Machine-learning estimates, not calculations

| Compound | Case | Theory | Binding energy for Al_C(-1) + Co_i(0) → Al_C–Co_i(-1) [eV] |
|---|---|---|---|
| 4H-SiC | nearest-neighbor pair of a Co_i interstitial and Al substituting for C | ML-HSE06 | 0.49 |